However they are worded, all statements below give machine-learned estimates of the named method's results, not calculations or measurements. Some random noise has been added.

Using ML-r2SCAN+rVV10, we find that the interfacial work of separation (both surfaces relaxed, impurity retained by the one that binds it more strongly) for a layer of Pd(111) on a substrate of PtCoO2(01-12) (delafossite structure) with N at an areal density of 2.9 nm^-2 sandwiched between them (remark: this method has passed no lab check, and failed one on pairs that react) is about 1.98 J/m².
The interfacial work of separation (both surfaces relaxed, impurity retained by the one that binds it more strongly) for the CuAu(101)-on-C49-type TiSi2(010) interface carrying Ti at a coverage of 0.20 ML (remark: not checked against measurements), according to ML-r2SCAN, is 2.53 J/m2.
We report the ML-HSE06 binding energy (energy released when two neutral defects form a neutral pair) for bixbyite Sc2O3 with one H atom in place of a host O atom sitting right next to a single Si atom replacing O as about -0.4 eV.
Modelling an adsorbed Na atom directly beside the C adatom in monolayer WS2 (remark: all defects neutral) with ML-HSE06, one finds that the pairwise binding energy is 2.0 eV.
Question: For a single B4V defect in Si after capturing an interstitial Nb atom (remark: all defects neutral), what is the interstitial-to-cluster binding energy in ML-HSE06? Answer: 3.6 eV.
Result for an interface holding 1.4e15 H atoms per square centimetre between In(101) and HfO2(001) (tetragonal zirconia structure) (remark: not checked against measurements), ML-r2SCAN level, relaxed interfacial work of separation: about 0.2 J/m2.
ML-HSE06 | a cluster of three N and one Al substituted next to a vacancy in Ge (Fd-3m) | total complex binding energy (summed formation energies of the neutral constituents minus that of the neutral cluster) | 5.37 eV
System: a vacancy whose nearest neighbours include three C and one Al in Ge; functional: ML-HSE06; full dissociation energy (cost of separating the cluster into a vacancy and individual dopants, all neutral): about 0.5 eV.
The short answer is that the ML-r2SCAN interface segregation energy (referenced to the dopant inside the semiconductor, negative if the best interface site attracts it) for one Cl atom in an interstitial position at the interface between Er3Si5 (AlB2 type with ordered vacancies) and Ge(001) (remark: an idealized interface) is -3.8 eV.
In ML-r2SCAN, the segregation energy (best interface site versus semiconductor bulk, negative values favour pile-up) associated with Al occupying one Si site at the junction of Mo3Ge and Si(001) (remark: an idealized interface) is -1.6 eV.
As for the Mn adatom adjacent to Cl on the S sublattice in monolayer MoS2, the defect-pair binding energy (all species neutral, positive for attraction) with ML-HSE06 comes out at 1.89 eV.
We consider a vacancy left by a missing S atom in monolayer MoS2 after capturing an extra N atom on the monolayer, for which the ML-HSE06 defect-pair binding energy (all species neutral, positive for attraction) is 4.1 eV.
When the nearest-neighbour pair of a single Al interstitial and Cl on the Si sublattice in Si (Fd-3m) is treated with ML-HSE06, the binding energy (neutral pair relative to its separate neutral parts, positive if bound) is 3.31 eV.
As for an interface holding S at an areal density of 5.1 nm^-2 between Ag(001) and CoSi2(111) (fluorite structure) (remark: not checked against measurements), the interfacial work of separation with ML-r2SCAN comes out at 0.7 J/m2.
With the ML-HSE06 functional, the binding energy (neutral pair relative to its separate neutral parts, positive if bound) for an extra Li atom between lattice sites and a single As atom replacing Te on neighbouring sites in ZnTe works out to 2.0 eV.
For an extra Al atom between lattice sites at the plane of contact between Re and Ge(110) (remark: an idealized interface), the segregation energy (negative when the best interface site is more stable than a site inside the semiconductor) at the ML-r2SCAN level of theory is -2.9 eV.
ML-HSE06 predicts the pair binding energy (energy of the isolated neutral defects minus that of the neutral pair) for zinc-blende AlAs containing an extra Ru atom between lattice sites and one Zr atom in an interstitial position as nearest neighbours to be 1.8 eV.
